Approximate values from a learned model for known or invented materials (not first-principles results).

formula & space group & functional & refractive index for 589 nm light polarised normal to the c axis \\
\hline
Nb5Al2As3O23 & P4mm & ML-r²SCAN shifted to the HSE06 gap & 2.04 \\
K8OCl3F3 & R-3m & ML-r²SCAN+rVV10 shifted to the HSE06 gap & 1.51 \\
ScKO$_2$ & #194 & ML-r²SCAN+U shifted to the HSE06 gap & 1.89 \\
Bi$_2$Ca$_5$OTe & #123 & ML-r²SCAN+rVV10 shifted to the HSE06 gap & 3.30 \\
Y$_2$InO$_4$F & #123 & ML-r²SCAN shifted to the HSE06 gap & 1.91 \\
Na$_4$OCl$_2$ & #139 & ML-r²SCAN shifted to the HSE06 gap & 1.59 \\
Pu$_2$Ce$_3$YbH$_6$Br$_{12}$ & #187 & ML-r²SCAN+rVV10 shifted to the HSE06 gap & 1.98 \\
Y$_2$H$_2$TeO & #164 & ML-r²SCAN shifted to the HSE06 gap & 2.95 \\
Mo$_2$AgRb$_3$O$_8$ & #164 & ML-r²SCAN shifted to the HSE06 gap & 1.86 \\
SnMg$_2$Li$_{18}$Te$_3$S$_9$ & #166 & ML-r²SCAN shifted to the HSE06 gap & 2.40 \\
Ga$_2$YbO$_4$Br & #123 & ML-r²SCAN shifted to the HSE06 gap & 1.87 \\